None of the values below was calculated or measured; each is a machine-learned estimate of what the named method would yield. Some random noise has been added.

The ML-predicted HSE06 hybrid DFT result for the Eb for neutral pair from neutral constituents (positive means attraction) of substitutional Ca on the Sn site complexed with substitutional As on the O site in cassiterite (tin dioxide) is about 2.8 eV.
Property: segregation energy (final minus initial energy as the dopant leaves the semiconductor interior for the best interface site); system: interstitial tungsten at an interface site in the CoSi (FeSi type)/Si(111) stack (remark: an idealized interface); ML-predicted r2SCAN meta-GGA value: about -2.2 eV.
With ML-predicted r2SCAN meta-GGA, the dopant segregation energy (best interface site relative to the semiconductor interior, negative if the interface is preferred) for germanium at a site normally held by Si at an interface site in the Ni2Ga3/Si(110) stack (remark: an idealized interface) is about 0.04 eV.
Our ML-predicted HSE06 hybrid DFT estimate of the binding energy Eb (energy released on pairing) for neutral defects for the arsenic-iron pair (As_O–Fe_i) in m-HfO2 is 3.5 eV.
When a layer of RuAl(110) on a substrate of W-terminated tungsten carbide-type WC(0001) with 1.3e15 atoms/cm² of chlorine sandwiched between them (remark: not checked against measurements) is treated with ML-predicted r2SCAN meta-GGA, the work of adhesion (energy per area to part the interface into relaxed surfaces, leaving the impurity where the energy is lower) is about 1.00 J/m².
The ML-predicted r2SCAN meta-GGA value of the segregation energy (dopant energy at the best interface site minus that inside the semiconductor) for a single zinc atom replacing Si placed at the Ti5Sn3-on-Si(001) interface (remark: an idealized interface) is -2.22 eV.
For the As_Si substitutional defect at the plane of contact between amorphous Sn0.6Zn0.4O1.6 and Si(001) (remark: an idealized interface; a learned potential made the glass), ML-predicted r2SCAN meta-GGA gives the segregation energy (negative when the best interface site is more stable than a site inside the semiconductor) as about -0.5 eV.
Going by ML-predicted HSE06 hybrid DFT, the complex binding energy (isolated defects minus complex) for neutral defects for a Zr interstitial paired with a vacancy on the Te sublattice in zincblende cadmium telluride should be 1.8 eV.
If you need the relaxed interfacial work of separation for the Sn(100)/rock salt-type BaO(001) boundary decorated with 2.2 atoms of carbon per square nanometre (remark: not checked against measurements), ML-predicted r2SCAN meta-GGA gives about 0.6 J/m².
Turning to a defect pair of O-site F and a N interstitial defect (F_O–N_i) in anatase (titanium(IV) oxide), the ML-predicted HSE06 hybrid DFT pair binding energy for neutral defects (> 0 is attractive) amounts to about 2.29 eV.
For the complex binding energy (neutral defects, positive if bound) of the V_Si–Se_Ge center in zinc-blende Si0.5Ge0.5 (chemically ordered alloy), ML-predicted HSE06 hybrid DFT yields 2.52 eV.
We consider the chlorine interstitial at the SiGe(001) face beneath a layer of CaSi (remark: an idealized interface), for which the ML-predicted r2SCAN meta-GGA interface segregation energy is -3.7 eV.
Turning to the Mn-W pair (Mn(i)–W(i)) in α-Ge, the ML-predicted HSE06 hybrid DFT binding energy E_b (positive = bound) for neutral pair from neutral constituents amounts to 1.8 eV.
Our ML-predicted r2SCAN meta-GGA estimate of the relaxed separation work (lower of the values for leaving the impurity on the film or on the substrate) for Fe(110) in contact with rock salt-type NaCl(110) across an interface containing a sheet density of 7.6e14 fluorine atoms per cm² (remark: not checked against measurements) is 0.5 J/m².
ML-predicted r²SCAN+rVV10 predicts the relaxed adhesion energy (work per area to split the interface, minimized over which surface keeps the impurity) for La(001) deposited over 7.5 atoms/nm² of fluorine on Hf-terminated orthorhombic perovskite-type SrHfO3(101) (remark: this method failed a lab check: a work of adhesion's change between two substrates) to be 1.6 J/m².
The ML-predicted HSE06 hybrid DFT total binding energy (fully separated minus clustered, neutral charge states throughout) for the dopant-decorated vacancy Te2P2V in Ge is 7.7 eV.
At the ML-predicted r²SCAN+rVV10 level, the work of separation after relaxation for Bi(0001)/fluorite-type ThO2(111) with 11.5 boron atoms per square nanometre between film and substrate (remark: this method failed a lab check: a work of adhesion's change between two substrates) is about 0.71 J/m².
Checked the ML-predicted r²SCAN+rVV10 relaxed work of separation (impurity left on the energetically preferred surface) for Sn-terminated 211 MAX-type Zr2SnC(0001) coated with Pb(001), with an amount of carbon equivalent to 1.45 ML at the boundary (remark: this method has passed no lab check, and failed one on pairs that react) and got about 1.1 J/m².
